# Values estimated by a neural network for possibly hypothetical materials (not first-principles results)

Task: estimate the ML-r2SCAN+rVV10 shifted to the HSE06 gap result for CaCl8Ga2 (#119).
Answer: zero-frequency electronic refractive index 1.7

Q: What does ML-r2SCAN+U give for Cu3O4Ti (#189)?
A: The universal anisotropy is 6.